| crystal | symmetry | case | method | remark | total magnetic moment difference (cell with one vacancy minus perfect cell) [Bohr magnetons] |
|---|---|---|---|---|---|
| A-site-ordered perovskite CaCu3Ru4O12 | - | neutral oxygen-site vacancy | ML-DFT-PBEsol | - | 0.00 |
| Li2Nb3O3 | P2/m | neutral oxygen-site vacancy | ML-DFT-r2SCAN | - | 0.01 |
| Na8As2Te | R-3m | neutral arsenic-site vacancy | ML-r²SCAN+rVV10 | - | 0.60 |
| Ba3Sc2Co3C8 | P3m1 | neutral carbon-site vacancy | ML-DFT-r2SCAN | - | 0.02 |
| Bi8FeSi7N16 | I-4 | neutral nitrogen-site vacancy | ML-DFT-r2SCAN | - | 0.02 |
| Mg4Se3S | P-43m | neutral Mg vacancy | ML-r²SCAN+rVV10 | - | 1.38 |
| Ba4Zn3In8AgGe4 | P1 | neutral indium-site vacancy | ML-DFT-r2SCAN | - | 0.00 |
| AgPdAsS2 | Cmc2_1 | neutral sulfur-site vacancy | ML-DFT-r2SCAN | - | 0.00 |
| Fe3Ga | Pm-3m | neutral iron-site vacancy | ML-DFT-r2SCAN | - | -2.02 |
| Fe2VGa | P-1 | neutral Ga vacancy | ML-DFT-r2SCAN | - | 0.13 |
| Sr3W2O7 | I-43m | neutral oxygen-site vacancy | ML-DFT-r2SCAN | - | 0.01 |
| Li14InRe2O12 | Amm2 | neutral oxygen-site vacancy | ML-DFT-r2SCAN | - | 0.01 |
| ZrSnS3 | P2_1/m | neutral sulfur-site vacancy | ML-HSE06+D3 | - | 0.00 |
| AlCr3S6 | I4_1/amd | neutral sulfur-site vacancy | ML-DFT-r2SCAN | - | 1.25 |
| LiBiSiS4 | P4/nnc | neutral lithium-site vacancy | ML-DFT-r2SCAN | - | 0.51 |
| Tm2FeAg | Fm-3m | neutral iron-site vacancy | ML-DFT-r2SCAN | 4f moments left out | 1.27 |
| BiTaO4 | I4_1/amd | neutral oxygen-site vacancy | ML-r²SCAN+U | - | 0.00 |
| AuMg10Ni2 | Fmmm | neutral nickel-site vacancy | ML-DFT-r2SCAN | - | 0.00 |
| TiSe2 | P-3m1 | neutral titanium-site vacancy | ML-r²SCAN+rVV10 | - | 0.00 |
| K2Cd3Te4 | Pnma | neutral tellurium-site vacancy | ML-DFT-r2SCAN | - | 0.00 |
| Sr4Se3S | Pm-3m | neutral sulfur-site vacancy | ML-DFT-r2SCAN | - | 0.01 |
| Ge2TeS6 | C222_1 | neutral sulfur-site vacancy | ML-DFT-r2SCAN | - | 0.00 |
| In5Ga5As6Se6 | Ia-3 | neutral Ga vacancy | ML-DFT-r2SCAN | - | 0.02 |
| SrGeSe3 | P2_1/c | neutral selenium-site vacancy | ML-HSE06+D3 | - | 0.00 |